Read every value below as a machine-learned estimate of what the stated method would give, not as a calculation or measurement. Some random noise has been added.

For substitutional B on the Si site at the interface between PtTe2 and Si(110) (remark: an idealized interface), the interfacial segregation energy (energy at the preferred interface site, taking the semiconductor interior as zero) at the ML-predicted r2SCAN level of theory is about -0.58 eV.
For the As_Si substitutional defect at the interface between TaN and SiGe(110) (remark: an idealized interface), ML-predicted r2SCAN gives the bulk-to-interface segregation energy as -1.66 eV.
The value we adopt for the ML-predicted r2SCAN dopant segregation energy (positive if the dopant prefers the semiconductor interior to every interface site) of amorphous Y0.9Hf0.1O1.55 on SiGe3(001) with a single Na interstitial at the interface (remark: an idealized interface; a learned potential made the glass) is about -3.35 eV.
Checked the ML-predicted r2SCAN interfacial dopant segregation energy for an extra B atom between lattice sites at the interface between ErAs (rock salt) and Si(001) (remark: an idealized interface) and got -2.92 eV.
The short answer is that the ML-predicted r2SCAN energy of segregation (dopant at the optimal interface site minus dopant in the semiconductor) for a single O interstitial sitting between the amorphous Ti0.8Zr0.2O2 film and the Ge(001) surface (remark: an idealized interface; a learned potential made the glass) is -1.0 eV.
Estimated segregation energy (final minus initial energy as the dopant leaves the semiconductor interior for the best interface site) for an interface between C49-TiSi2 and SiGe(001) containing an interstitial H atom (remark: an idealized interface) (ML-predicted r2SCAN): -1.53 eV.
[ML-predicted r2SCAN] The segregation energy (dopant energy at the best interface site minus that inside the semiconductor) for a single Al atom replacing Si where Zr5Ge3 meets Si(111) (remark: an idealized interface) is about -1.2 eV.
The ML-predicted r2SCAN number for the interfacial dopant segregation energy of P substituting for Si at the junction of VSi2 and Si(110) (remark: an idealized interface) is -0.7 eV.
